Machine-learning estimates, not calculations

Ti₂GaC(101̄0) [P6₃/mmc] on a TaB(010) [Cmcm] substrate
functional: estimated r²SCAN+rVV10
work of separation: 4.65 J/m²

Pm-3n Nb3Pt(111) on Fm-3m ScS(100)
functional: estimated r²SCAN+rVV10
work of separation: 2.29 J/m²

PtAl(111) [P2₁3] on a Be(0001) [P6₃/mmc] substrate
functional: estimated r²SCAN+rVV10
work of separation: 3.42 J/m²

Cr₃C₂(001) [Pnma] on a TaIr₃(100) [Pm3̄m] substrate
functional: estimated r²SCAN+rVV10
work of separation: 6.21 J/m²

Rh(111) on top of CaTiO₃(001)
functional: estimated r²SCAN+rVV10
remark: this method failed a lab check: a work of adhesion's change between two substrates
work of separation: 1.29 J/m²

SmRh(110) [Pm3̄m] on a RbDyO₂(0001) [R3̄m] substrate
functional: estimated r²SCAN+rVV10
remark: this method failed a lab check: work of separation
work of separation: 0.28 J/m²

Se(101̄0) [P3₁21] on an InAs(111)A [F4̄3m] substrate
functional: estimated r²SCAN+rVV10
work of separation: 0.78 J/m²

Cmcm Gd3NbO7(010) on I41/a CaWO4(001)
functional: estimated r²SCAN+rVV10
work of separation: 1.13 J/m²

TiSi₂(001) [Fddd] on a NaH(100) [Fm3̄m] substrate
functional: estimated r²SCAN+rVV10
remark: this method failed a lab check: work of separation
work of separation: 0.79 J/m²

LaSe(100) [Fm3̄m] on a LaOS(110) [Cmce] substrate
functional: estimated r²SCAN+rVV10
remark: this method failed a lab check: work of separation
work of separation: 1.56 J/m²

Ho(0001) [P6₃/mmc] on a VIr₃(111) [Pm3̄m] substrate
functional: estimated r²SCAN+rVV10
work of separation: 4.35 J/m²

Co₂AlSi₂(112̄0) [P3̄m1] on a VB₂(101̄2) [P6/mmm] substrate
functional: estimated r²SCAN+rVV10
work of separation: 3.54 J/m²

Pm-3m ScPt3(111) on Pm-3n V3Si(111)
functional: estimated r²SCAN+rVV10
work of separation: 4.23 J/m²

ErMg(110) [Pm3̄m] on a V₂B₃(010) [Cmcm] substrate
functional: estimated r²SCAN+rVV10
work of separation: 3.24 J/m²

Y₂C(0001) [R3̄m] on a BaMg₂Bi₂(101̄1) [P3̄m1] substrate
functional: estimated r²SCAN+rVV10
remark: this method failed a lab check: work of separation
work of separation: 1.08 J/m²

P21/m TiS3(001) on F-43m BeTe(110)
functional: estimated r²SCAN+rVV10
work of separation: 0.21 J/m²